Output of a DFT surrogate for possibly hypothetical materials (not calculations)

With ML-r²SCAN+rVV10, we obtain for amorphous Si31C42Al17S10 at 2.307 g/cm³ (remark: a learned potential made the glass) an E-modulus of 176 GPa.